Properties predicted by machine learning for known or invented materials (not first-principles results).

Calculations on Pm-3n W(111) on Cmm2 V2MoO8(010) with ML-r2SCAN+rVV10 with HSE06 band edges (remark: this method failed a lab check) yield an E<sub>F</sub> − E<sub>v</sub> at the interface of 2.12 eV.

Calculations on the hexagonal C(0001)/AlGaN<sub>2</sub>(100) [wurtzite (11-20)] contact with ML-r2SCAN+rVV10 with HSE06 band edges (remark: this method failed a lab check) yield an E<sub>F</sub> − E<sub>v</sub> at the interface of 1.96 eV.

With ML-r2SCAN+rVV10 with HSE06 band edges, we obtain for the PdHg(110)/GaP(100) contact (remark: this method failed a lab check) an E<sub>F</sub> − E<sub>v</sub> at the interface of 0.71 eV.

With ML-r2SCAN+rVV10 with HSE06 band edges, we obtain for the Au(100)/ScNiSb(110) contact (remark: this method failed a lab check) an E<sub>F</sub> − E<sub>v</sub> at the interface of 0.10 eV.

With ML-r2SCAN+rVV10 with HSE06 band edges, we obtain for the W<sub>2</sub>C(101)/SiO<sub>2</sub>(101) (P4<sub>1</sub>2<sub>1</sub>2) contact (remark: this method failed a lab check) an E<sub>F</sub> − E<sub>v</sub> at the interface of 4.70 eV.

With ML-r2SCAN+rVV10 with HSE06 band edges, we obtain for Fm-3m LuS(100) on Fddd BaAu2P4(001) (remark: this method failed a lab check) an E<sub>F</sub> − E<sub>v</sub> at the interface of 0.33 eV.

Calculations on Cmcm TiSi2(010) on R-3m KPrO2(10-14) with ML-r2SCAN+rVV10 with HSE06 band edges (remark: this method failed a lab check; 4f levels left out) yield an E<sub>F</sub> − E<sub>v</sub> at the interface of 3.88 eV.

With ML-r2SCAN+rVV10 with HSE06 band edges, we obtain for the Zr<sub>5</sub>Te<sub>4</sub>(110)/Gd<sub>2</sub>O<sub>3</sub>(110) contact (remark: this method failed a lab check; 4f levels left out) an E<sub>F</sub> − E<sub>v</sub> at the interface of 4.18 eV.

Calculations on Fm-3m Ir2P(100) on Cmc21 Y3GaO6(110) with ML-r2SCAN+rVV10 with HSE06 band edges (remark: this method failed a lab check) yield an E<sub>F</sub> − E<sub>v</sub> at the interface of 3.27 eV.

With ML-r2SCAN+rVV10 with HSE06 band edges, we obtain for the Cu<sub>3</sub>Al(100)/Li<sub>3</sub>Sb(110) contact (remark: this method failed a lab check) an E<sub>F</sub> − E<sub>v</sub> at the interface of 0.54 eV.

Calculations on the LaMg(100)/InGaZnO<sub>4</sub>(11-20) contact with ML-r2SCAN+rVV10 with HSE06 band edges (remark: this method failed a lab check) yield an E<sub>F</sub> − E<sub>v</sub> at the interface of 3.16 eV.

Calculations on the V<sub>3</sub>Sn(111)/KCl(110) contact with ML-r2SCAN+rVV10 with HSE06 band edges (remark: this method failed a lab check) yield an E<sub>F</sub> − E<sub>v</sub> at the interface of 5.18 eV.

Calculations on the Cu(110)/SnS(100) contact with ML-r2SCAN+rVV10 with HSE06 band edges (remark: this method failed a lab check) yield an E<sub>F</sub> − E<sub>v</sub> at the interface of 0.86 eV.

With ML-r2SCAN+rVV10 with HSE06 band edges, we obtain for the Ag(111)/Bi<sub>12</sub>SiO<sub>20</sub>(100) contact (remark: this method failed a lab check) an E<sub>F</sub> − E<sub>v</sub> at the interface of 2.57 eV.

With ML-r2SCAN+rVV10 with HSE06 band edges, we obtain for the TiIr<sub>3</sub>(100)/Cs<sub>2</sub>HgO<sub>2</sub>(001) contact (remark: this method failed a lab check) an E<sub>F</sub> − E<sub>v</sub> at the interface of 0.81 eV.

Calculations on the Y<sub>4</sub>C<sub>5</sub>(100)/LiZnP(110) contact with ML-r2SCAN+rVV10 with HSE06 band edges (remark: this method failed a lab check) yield an E<sub>F</sub> − E<sub>v</sub> at the interface of 0.90 eV.

Calculations on the FeCo(110)/ZnAl<sub>2</sub>Te<sub>4</sub>(100) contact with ML-r2SCAN+rVV10 with HSE06 band edges (remark: this method failed a lab check) yield an E<sub>F</sub> − E<sub>v</sub> at the interface of 0.58 eV.

Calculations on the ScAl<sub>3</sub>(111)/GaF<sub>3</sub>(0001) contact with ML-r2SCAN+rVV10 with HSE06 band edges (remark: this method failed a lab check) yield an E<sub>F</sub> − E<sub>v</sub> at the interface of 6.47 eV.

Calculations on the NiAl(110)/InN(10-10) contact with ML-r2SCAN+rVV10 with HSE06 band edges (remark: this method failed a lab check) yield an E<sub>F</sub> − E<sub>v</sub> at the interface of 1.34 eV.

Calculations on Fm-3m Au(110) on Pm-3m KZnF3(100) with ML-r2SCAN+rVV10 with HSE06 band edges (remark: this method failed a lab check) yield an E<sub>F</sub> − E<sub>v</sub> at the interface of 3.29 eV.

Calculations on the ZrTe<sub>3</sub>(10-1)/AgCuS(001) contact with ML-r2SCAN+rVV10 with HSE06 band edges (remark: this method failed a lab check) yield an E<sub>F</sub> − E<sub>v</sub> at the interface of 0.30 eV.

Calculations on Fm-3m TiC(100) on P4/nmm LaCuOSe(102) with ML-r2SCAN+rVV10 with HSE06 band edges (remark: this method failed a lab check) yield an E<sub>F</sub> − E<sub>v</sub> at the interface of 0.63 eV.

With ML-r2SCAN+rVV10 with HSE06 band edges, we obtain for the Al(111)/perovskite CaSnO<sub>3</sub>(010) contact (remark: this method failed a lab check) an E<sub>F</sub> − E<sub>v</sub> at the interface of 3.78 eV.

With ML-r2SCAN+rVV10 with HSE06 band edges, we obtain for the CaAg(001)/InSe(0001) (P6<sub>3</sub>/mmc) contact (remark: this method failed a lab check) an E<sub>F</sub> − E<sub>v</sub> at the interface of 0.91 eV.

With ML-r2SCAN+rVV10 with HSE06 band edges, we obtain for the hexagonal Co(0001)/BP(111)A contact, coincidence cell 3 (remark: this method failed a lab check) an E<sub>F</sub> − E<sub>v</sub> at the interface of 0.87 eV.

With ML-r2SCAN+rVV10 with HSE06 band edges, we obtain for the HoTe(100)/CaAl<sub>4</sub>O<sub>7</sub>(110) contact (remark: this method failed a lab check; 4f levels left out) an E<sub>F</sub> − E<sub>v</sub> at the interface of 4.80 eV.

Calculations on the YNi<sub>2</sub>(111)/Cu<sub>2</sub>GeSe<sub>3</sub>(010) contact with ML-r2SCAN+rVV10 with HSE06 band edges (remark: this method failed a lab check) yield an E<sub>F</sub> − E<sub>v</sub> at the interface of 0.59 eV.

With ML-r2SCAN+rVV10 with HSE06 band edges, we obtain for Pnma PtGe(001) on Pmn21 Cu2ZnSiS4(110) (remark: this method failed a lab check) an E<sub>F</sub> − E<sub>v</sub> at the interface of 1.07 eV.

With ML-r2SCAN+rVV10 with HSE06 band edges, we obtain for the Ni<sub>3</sub>S<sub>2</sub>(01-12)/RuSi(100) contact (remark: this method failed a lab check) an E<sub>F</sub> − E<sub>v</sub> at the interface of 0.25 eV.

With ML-r2SCAN+rVV10 with HSE06 band edges, we obtain for Fm-3m TiC(100) on P21/c TaON(100) (remark: this method failed a lab check) an E<sub>F</sub> − E<sub>v</sub> at the interface of 2.49 eV.

Calculations on the hexagonal Co(0001)/SrZn<sub>2</sub>P<sub>2</sub>(10-11) contact with ML-r2SCAN+rVV10 with HSE06 band edges (remark: this method failed a lab check) yield an E<sub>F</sub> − E<sub>v</sub> at the interface of 0.97 eV.

With ML-r2SCAN+rVV10 with HSE06 band edges, we obtain for P63/mmc Ti2AlN(0001) on Pa-3 SrN2O6(111) (remark: this method failed a lab check) an E<sub>F</sub> − E<sub>v</sub> at the interface of 4.40 eV.